Learned estimates of DFT results (not calculations).

amorphous SiO₂/HfO₂ stack with an oxide layer whose cations are 50% barium and 50% vanadium at a combined areal density of 10.9×10¹⁴ cm⁻² | ML-r²SCAN (remark: a learned potential made the glass; this method failed a lab check; the HfO2 is largely crystalline) | ΔVt: -0.77 V
amorphous SiO₂/HfO₂ gate stack with 50% C–50% Ge oxide dipole layer | ML-r²SCAN (remark: a learned potential made the glass; this method failed a lab check; the HfO2 is largely crystalline) | ΔVt: -0.34 V
amorphous SiO2/HfO2 with an oxide layer of 50% Al and 50% Hg | ML-r²SCAN (remark: a learned potential made the glass; this method failed a lab check; the HfO2 is largely crystalline) | ΔVt: -0.46 V
amorphous SiO₂/HfO₂ gate stack with 75% Pb–25% U oxide dipole layer | ML-r²SCAN (remark: a learned potential made the glass; this method failed a lab check; the HfO2 is largely crystalline) | ΔVt: -0.63 V
amorphous SiO₂/HfO₂ gate stack with 75% Dy–25% Pr oxide dipole layer | ML-r²SCAN (remark: a learned potential made the glass; this method failed a lab check; the HfO2 is largely crystalline) | ΔVt: -0.45 V
amorphous SiO₂/HfO₂ gate stack with 75% Pa–25% Be oxide dipole layer | ML-r²SCAN (remark: a learned potential made the glass; this method failed a lab check; the HfO2 is largely crystalline) | ΔVt: -0.14 V
amorphous SiO2/HfO2 with an oxide layer of 50% Sr and 50% Zr, at 10.9×10¹⁴ cations/cm² | ML-r²SCAN (remark: a learned potential made the glass; this method failed a lab check; the HfO2 is largely crystalline) | ΔVt: -0.69 V
amorphous SiO2/HfO2 with an oxide layer of 50% Ga and 50% In | ML-r²SCAN (remark: a learned potential made the glass; this method failed a lab check; the HfO2 is largely crystalline) | ΔVt: -0.04 V
amorphous SiO₂/HfO₂ gate stack with 75% Ac–25% Ti oxide dipole layer | ML-r²SCAN (remark: a learned potential made the glass; this method failed a lab check; the HfO2 is largely crystalline) | ΔVt: -0.49 V
amorphous SiO₂/HfO₂ gate stack with 75% Gd–25% W oxide dipole layer | ML-r²SCAN (remark: a learned potential made the glass; this method failed a lab check; the HfO2 is largely crystalline) | ΔVt: -0.31 V
amorphous SiO₂/HfO₂ gate stack with 75% Ce–25% Hg oxide dipole layer | ML-r²SCAN (remark: a learned potential made the glass; this method failed a lab check; the HfO2 is largely crystalline) | ΔVt: -0.56 V
amorphous SiO2/HfO2 with an oxide layer of 75% Y and 25% Mo | ML-r²SCAN (remark: a learned potential made the glass; this method failed a lab check; the HfO2 is largely crystalline) | ΔVt: -0.32 V
amorphous SiO₂/HfO₂ stack with an oxide layer whose cations are 50% strontium and 50% yttrium at a combined areal density of 10.9×10¹⁴ cm⁻² | ML-r²SCAN (remark: a learned potential made the glass; this method failed a lab check; the HfO2 is largely crystalline) | ΔVt: -0.84 V
amorphous SiO₂/HfO₂ with a dipole layer of Ga oxide (3.6×10¹⁴ cations/cm²) | ML-r²SCAN (remark: a learned potential made the glass; this method failed a lab check; the HfO2 is largely crystalline) | ΔVt: 0.13 V
amorphous SiO₂/HfO₂ gate stack with 50% B–50% Li oxide dipole layer | ML-r²SCAN (remark: a learned potential made the glass; this method failed a lab check; the HfO2 is largely crystalline) | ΔVt: -0.71 V
amorphous SiO2/HfO2 with an oxide layer of 75% Zr and 25% Ba | ML-r²SCAN (remark: a learned potential made the glass; this method failed a lab check; the HfO2 is largely crystalline) | ΔVt: -0.53 V